Surrogate-model predictions

- 4H-SiC (space group P63mc), Cl on Si's site next to a vacancy of Si: ML-predicted DFT-HSE06 pair binding energy (positive if bound) for neutral pair from neutral constituents 3.28 eV
- HfSiO4 (space group I41/amd), Ta migration by the interstitial mechanism, zircon-type, charge +3: ML-DFT-r2SCAN migration barrier 0.63 eV
- tetragonal SrTiO3 (space group I4/mcm), Fe on Ti's site next to a vacancy of Ti: ML-estimated DFT-HSE06 (remark: shallow levels aren't counted) (-/0) charge transition level above the VBM 0.91 eV
- monoclinic hafnia (space group P2_1/c), pair made of Cu on the Hf site and a K interstitial defect: ML-estimated DFT-HSE06 pair binding energy (positive if bound) for EF = Ev + Eg/2 1.49 eV
- gallium nitride, pair made of a F interstitial defect and a K interstitial defect: ML-predicted DFT-HSE06 pair binding energy (positive if bound) for F(i)′ + K(i)^{•} -> (F(i)-K(i))^{×} 0.87 eV
- β-gallium(III) oxide, pair made of Be on the Ga site and interstitial O: ML-estimated DFT-HSE06 (remark: shallow levels aren't counted) (+/2+) charge transition level above the VBM 0.53 eV
- germanium, migration of the Cl interstitial, q=-1: estimated DFT-HSE06 migration barrier 1.15 eV
- anatase titanium dioxide (space group I4_1/amd), pair made of Al on the Ti site and a Mn interstitial defect: estimated DFT-HSE06 (remark: shallow levels aren't counted) (4+/6+) charge transition level above the VBM 1.29 eV